ML-r2SCAN gives amorphous Ni–Ti (53 at.% Ni and 47 at.% Ti) (remark: a learned potential made the glass) a density of 6.68 g/cm³.